Learned estimates of DFT results for real and hypothetical materials (not calculations):

We ran ML-r²SCAN on boron phosphide (BP) [F-43m] and found that its hole effective mass is 0.36 m0.
We ran ML-r²SCAN on H2K3NpO6 [C2/m] and found that its hole effective mass is 8.3 m0.